Estimates, from a fitted model

For each compound: ML-estimated Debye temperature [kelvin]; ML-estimated atomic volume [Å³]; ML-estimated thermal conductivity [W m⁻¹ K⁻¹]; ML-estimated energy of formation [eV per atom]
La₄Y₃ = 170, 35, 9.4, -0.05
Ba₅Al₄Bi₅ = 168, 35, 1.16, -0.68
Pb₁.₈Sr₀.₂SO₅ = 233, 15.1, 1.07, -1.6
Pt2CS = 181, 15.4, 13.8, -0.02
AlMoC = 564, 12.1, 19.7, -0.29
NiFe₂S₃ = 340, 15.3, 3.19, -0.55
orthorhombic Ta₀.₃Mo₀.₇B (Cmcm, orthorhombic) = 654, 10.4, 45.6, -0.63
K₃O₆SbZn₂ = 377, 14.2, 1.89, -1.8
Ba0.1K0.9SbO3 = 397, 15.4, 3.21, -1.9
GdAlCo₁₁ = 388, 12.8, 19.8, -0.14
Ga₀.₅Sn₀.₅ = 229, 25, 25.9, -0.02
AuRh₂As₂ = 262, 16.1, 11.7, -0.35
Ca₁.₈₄Y₀.₁₆AgSi₃ = 397, 22, 4.70, -0.50
Cu6OW6 = 338, 13.4, 20.3, 0.00
ErAuPt₄ = 245, 17.1, 16.4, -0.64
YMnGe₂ = 326, 18.4, 4.17, -0.62
LaInGa = 257, 26, 10.3, -0.65
Ta₀.₉₈Ti₀.₉₈V₀.₀₃₈₈Cr₀.₀₀₁₂C₂ = 691, 10.7, 29.5, -0.9
LuGa₂Pd₅ = 280, 15.5, 26.7, -0.8
ErNiCu₄ = 316, 14.0, 49.8, -0.24
Cu₀.₄₈Pd₀.₅₂ = 297, 13.3, 137, -0.13
Na₃YS₃ = 333, 23, 2.79, -1.7
Cr₂Pr₄InSi₄ = 300, 22, 2.01, -0.66
CrSiTe₁.₈Se₁.₂ = 236, 25, 1.26, -0.42
TiSnPt₂ = 189, 16.5, 7.6, -0.77
Eu2RuGe3 = 238, 23, 2.63, -0.70
SiAlCo₂ = 558, 11.1, 37.9, -0.55
YPtN = 308, 15.5, 15.2, -1.3
O₅H₂FIAs = 255, 12.4, 1.12, -1.0
YbRu = 210, 19.2, 31.2, -0.29
NbBi = 225, 23, 4.82, -0.08
Be₀.₄Si₀.₆ = 705, 14.1, 19.8, 0.02